Machine-learning estimates, not calculations

* AuSn₄(010) on a Si(110) substrate: ML-estimated r2SCAN+rVV10 (remark: this method failed a lab check: work of separation) ideal work of separation (W_sep) 1.61 J/m^2
* TiN(100) on an YPd₃(110) substrate: ML-estimated r2SCAN+rVV10 ideal work of separation (W_sep) 2.35 J/m^2
* CaSb₂O₆(101̄1) on an InSe(0001) [P6₃/mmc] substrate: ML-estimated r2SCAN+rVV10 ideal work of separation (W_sep) 0.3 J/m^2
* Ti-terminated TiB₂(0001) with a Ba(110) overlayer: ML-estimated r2SCAN+rVV10 (remark: this method has passed no lab check, and failed one on pairs that react) separation work 1.98 J/m^2
* Cmce Ga(100) on Fd-3m YRh2(111): ML-estimated r2SCAN+rVV10 ideal work of separation (W_sep) 3.26 J/m^2
* TaN(101̄1) [P6̄m2] on a MoP₂(111) substrate: ML-estimated r2SCAN+rVV10 ideal work of separation (W_sep) 3.94 J/m^2
* W₂C(101) on a BaAg₅(101̄0) substrate: ML-estimated r2SCAN+rVV10 ideal work of separation (W_sep) 2.79 J/m^2
* Fm-3m NbN(100) on I4/mmm MoSi2(101): ML-estimated r2SCAN+rVV10 ideal work of separation (W_sep) 2.38 J/m^2
* P4/mmm MnGa(001) on P-3m1 Nd2O3(01-11): ML-estimated r2SCAN+rVV10 (remark: this method failed a lab check: work of separation) ideal work of separation (W_sep) 1.38 J/m^2
* P-3m1 PtS2(0001) on P42/mnm MgF2(100): ML-estimated r2SCAN+rVV10 ideal work of separation (W_sep) 0.24 J/m^2
* Ag(111) on a PrMg(100) substrate: ML-estimated r2SCAN+rVV10 ideal work of separation (W_sep) 1.81 J/m^2
* LaGa₂(101̄1) on a RbBr(110) substrate: ML-estimated r2SCAN+rVV10 (remark: this method failed a lab check: work of separation) ideal work of separation (W_sep) 0.42 J/m^2
* V(111) on a RbSmSe₂(0001) substrate: ML-estimated r2SCAN+rVV10 (remark: this method failed a lab check: work of separation) ideal work of separation (W_sep) 0.49 J/m^2
* ThS₂(001) on an Ag₂O₃(110) substrate: ML-estimated r2SCAN+rVV10 ideal work of separation (W_sep) 3.27 J/m^2
* VRh₃(110) on a TbZn(110) substrate: ML-estimated r2SCAN+rVV10 ideal work of separation (W_sep) 4 J/m^2
* Pt3Sn(111) on Sr-ended SrZrO3(010) (orthorhombic perovskite structure): ML-estimated r2SCAN+rVV10 (remark: this method failed a lab check: a work of adhesion's change between two substrates) separation work 1.15 J/m^2
* C2/m In2Ge2O7(010) on Fm-3m RbBr(100): ML-estimated r2SCAN+rVV10 ideal work of separation (W_sep) 0.68 J/m^2
* YGe(010) on a Ru(101̄0) substrate: ML-estimated r2SCAN+rVV10 ideal work of separation (W_sep) 4.06 J/m^2
* bcc W(110) on a HfW₂(111) substrate: ML-estimated r2SCAN+rVV10 ideal work of separation (W_sep) 6.45 J/m^2
* GaSb(100) on a LaOS(201) substrate: ML-estimated r2SCAN+rVV10 ideal work of separation (W_sep) 0.98 J/m^2
* Cu₂CdGeS₄(010) on a MgI₂(011̄1) substrate: ML-estimated r2SCAN+rVV10 ideal work of separation (W_sep) 0.3 J/m^2
* Pm-3m LaPd3(100) on R-3m KDyS2(0001): ML-estimated r2SCAN+rVV10 (remark: this method failed a lab check: work of separation) ideal work of separation (W_sep) 0.47 J/m^2
* R-3 Mo3Te4(01-12) on Fm-3m Cu(110): ML-estimated r2SCAN+rVV10 ideal work of separation (W_sep) 1.28 J/m^2
* ZrN(001) with a Be(0001) overlayer: ML-estimated r2SCAN+rVV10 (remark: this method has passed no lab check, and failed one on pairs that react) separation work 2.28 J/m^2